Q: What does ML-r2SCAN meta-GGA give for ZrIr2 on InAlAs2(001)?
A: The specific interfacial energy is 0.76 J m-2.

Task: estimate the ML-r2SCAN meta-GGA result for an YPd$_3$/ZnO(000$\bar{1}$) Schottky contact.
Answer: specific interfacial energy -0.69 J m-2

Q: What does ML-r2SCAN meta-GGA give for a Fe/β-Ga$_2$O$_3$(001) Schottky contact?
A: The specific interfacial energy is 3.71 J m-2.

Q: What does ML-r2SCAN meta-GGA give for a ZrNi$_2$Ga/AlAs(110) Schottky contact?
A: The specific interfacial energy is 0.54 J m-2.

Task: estimate the ML-r2SCAN meta-GGA result for a Nb$_5$Sb$_4$/AlGaSb$_2$(001) Schottky contact.
Answer: specific interfacial energy 0.94 J m-2

Task: estimate the ML-r2SCAN meta-GGA result for a ZrPt$_3$/diamond(111) Schottky contact.
Answer: specific interfacial energy 3.90 J m-2

Q: What does ML-r2SCAN meta-GGA give for a TaRh$_3$/ZnTe(110) Schottky contact?
A: The specific interfacial energy is 1.11 J m-2.

Q: What does ML-r2SCAN meta-GGA give for a PtCoO$_2$/GaN(10$\bar{1}$0) Schottky contact?
A: The specific interfacial energy is -0.34 J m-2.

Q: What does ML-r2SCAN meta-GGA give for a TiZn$_3$/InGaAs$_2$(001) Schottky contact?
A: The specific interfacial energy is 0.46 J m-2.

Q: What does ML-r2SCAN meta-GGA give for a Rh$_2$P/Cd$_2$SeTe(110) Schottky contact?
A: The specific interfacial energy is 1.05 J m-2.

Q: What does ML-r2SCAN meta-GGA give for a Fe$_3$Ge/ZnO(0001) Schottky contact?
A: The specific interfacial energy is 2.13 J m-2.

Task: estimate the ML-r2SCAN meta-GGA result for a LaSn$_3$/GaN(0001) Schottky contact.
Answer: specific interfacial energy 0.84 J m-2

Task: estimate the ML-r2SCAN meta-GGA result for a ScCo/3C-SiC(110) Schottky contact.
Answer: specific interfacial energy 1.54 J m-2

Q: What does ML-r2SCAN meta-GGA give for a Ni$_2$In/CdS(000$\bar{1}$) Schottky contact?
A: The specific interfacial energy is 0.16 J m-2.

Q: What does ML-r2SCAN meta-GGA give for a MoNi$_4$/CdZnTe$_2$(110) Schottky contact?
A: The specific interfacial energy is 1.18 J m-2.

Task: estimate the ML-r2SCAN meta-GGA result for Gd3Si5 on CdSe(0001).
Answer: specific interfacial energy -0.97 J m-2

Q: What does ML-r2SCAN meta-GGA give for an ErAu$_2$/Si(111) Schottky contact, with Ir segregated at the interface?
A: The specific interfacial energy is 0.20 J m-2.

Task: estimate the ML-r2SCAN meta-GGA result for a EuSi$_2$/BP(001) Schottky contact.
Answer: specific interfacial energy 0.43 J m-2

Task: estimate the ML-r2SCAN meta-GGA result for a GdB$_6$/β-Ga$_2$O$_3$(100) Schottky contact.
Answer: specific interfacial energy -2.25 J m-2

Task: estimate the ML-r2SCAN meta-GGA result for a ScPd$_2$Ga/AlAs(001) Schottky contact.
Answer: specific interfacial energy 0.50 J m-2

Q: What does ML-r2SCAN meta-GGA give for a Pt$_2$Sn$_3$/InAlAs$_2$(001) Schottky contact?
A: The specific interfacial energy is 0.76 J m-2.

Task: estimate the ML-r2SCAN meta-GGA result for a NbIr/InGaAs$_2$(110) Schottky contact.
Answer: specific interfacial energy 0.94 J m-2

Q: What does ML-r2SCAN meta-GGA give for a VPd$_2$/In$_2$AsP(001) Schottky contact?
A: The specific interfacial energy is 0.13 J m-2.

Q: What does ML-r2SCAN meta-GGA give for a Sc$_3$RuC$_4$/ZnS(110) Schottky contact?
A: The specific interfacial energy is -0.78 J m-2.